an ML model of a dielectric-dependent hybrid + SOC predicts that β-Ga2O3/β-Al1.25Ga0.75O3, pseudomorphic on β-In0.25Ga1.75O3(−201) (remark: this method failed a lab check) has an E_v(first layer) - E_v(second layer) of 0.25 eV. ML-r²SCAN+rVV10 with HSE06 band edges gives a film of cubic ScNi2(111) on monoclinic Sb2AsS2(20-1) (remark: this method failed a lab check) an n-type Schottky barrier of 0.26 eV.